As discussed, the ML-estimated band gap of TiZnC2O6 is 3.32 eV.